Learned estimates of DFT results for possibly hypothetical materials (not simulated directly):

ML-r2SCAN meta-GGA run on La1 Mg3 Sn20 (Pmmn, orthorhombic) finished: R(650 nm) = 77 %
ML-r2SCAN meta-GGA run on Au1 Ca1 Ga3 (I4mm, tetragonal) finished: R(650 nm) = 63 %
ML-r2SCAN meta-GGA run on B4 Co3 Re2 W2 Zr1 (Immm, orthorhombic) finished: R(650 nm) = 58 %
ML-r2SCAN meta-GGA run on Ca2 Cu1 Ni1 Si2 (P-4m2, tetragonal) finished: R(650 nm) = 52 %
ML-r2SCAN meta-GGA run on B3 Cu3 Ir8 Si9 (Immm, orthorhombic) finished: R(650 nm) = 45 %
ML-r2SCAN meta-GGA run on Au1 Pd1 Y1 (Cmcm, orthorhombic) finished: R(650 nm) = 51 %
ML-r2SCAN meta-GGA run on Ag2 Ga2 Mn1 Pd14 Si3 (P4/mmm, tetragonal) finished: R(650 nm) = 61 %
ML-r2SCAN meta-GGA run on Cs1 Cu20 In2 S1 (Pmmm, orthorhombic) finished: R(650 nm) = 65 %
ML-r2SCAN meta-GGA run on Al2 As7 Ca3 (R-3m, rhombohedral) finished: R(650 nm) = 35 %
ML-r2SCAN meta-GGA run on Au3 Ga1 La2 (Imm2, orthorhombic) finished: R(650 nm) = 57 %
ML-r2SCAN meta-GGA run on Y6As (P4/mmm) finished: R(650 nm) = 50 %
ML-r2SCAN meta-GGA run on Ca2 In3 Zn1 (Pmm2, orthorhombic) finished: R(650 nm) = 68 %
ML-r2SCAN meta-GGA run on Al12 Cu1 Mg4 Nb4 Sc3 (Pnma, orthorhombic) finished: R(650 nm) = 56 %
ML-r2SCAN meta-GGA run on Ir2 La3 Pd2 Zn4 (Immm, orthorhombic) finished: R(650 nm) = 55 %
ML-r2SCAN meta-GGA run on Ni27 Ta2 V3 W18 Zn10 (P4/mmm, tetragonal) finished: R(650 nm) = 60 %
ML-r2SCAN meta-GGA run on Fe4 Sc1 Th3 (P4/mmm, tetragonal) finished: R(650 nm) = 60 %
ML-r2SCAN meta-GGA run on Ge3 Ir2 Ru1 Ti3 (Amm2, orthorhombic) finished: R(650 nm) = 54 %
ML-r2SCAN meta-GGA run on Al1 Ni1 Pd6 Sr2 (R32, rhombohedral) finished: R(650 nm) = 55 %
ML-r2SCAN+rVV10 run on Ag1 Bi2 Se1 (R-3m, rhombohedral) finished: R(650 nm) = 71 %
ML-r2SCAN meta-GGA run on Ag6 Ba2 In1 (P-3m1, trigonal) finished: R(650 nm) = 67 %
ML-r2SCAN meta-GGA run on Co3 Ga1 Ge2 Y12 (F-43m, cubic) finished: R(650 nm) = 52 %
ML-r2SCAN meta-GGA run on Ca5Zn (P4/mmm) finished: R(650 nm) = 78 %
ML-r2SCAN meta-GGA run on Ag4 Ge3 Ir2 Sc3 Y6 (P-62m, hexagonal) finished: R(650 nm) = 47 %
ML-r2SCAN meta-GGA run on Al3 Co2 Sr2 (C2/m, monoclinic) finished: R(650 nm) = 49 %
ML-r2SCAN meta-GGA run on Nb1 Sb6 V2 (C222, orthorhombic) finished: R(650 nm) = 54 %
ML-r2SCAN+rVV10 run on Cu1 Mo6 Te6 (C2/m, monoclinic) finished: R(650 nm) = 43 %
ML-r2SCAN meta-GGA run on Mn3 Sr2 (Cmce, orthorhombic) finished: R(650 nm) = 52 %
ML-r2SCAN meta-GGA run on Sr2Pt2In (Immm) finished: R(650 nm) = 52 %
ML-r2SCAN meta-GGA run on Ga1 La4 Ru3 (Pmm2, orthorhombic) finished: R(650 nm) = 60 %
ML-r2SCAN meta-GGA run on Yb8B11 (Imm2) finished: R(650 nm) = 46 %
ML-r2SCAN meta-GGA run on TaNb3Co4C4 (Pnma) finished: R(650 nm) = 55 %
ML-r2SCAN meta-GGA run on Ge3 Nb4 V1 (I4/mcm, tetragonal) finished: R(650 nm) = 55 %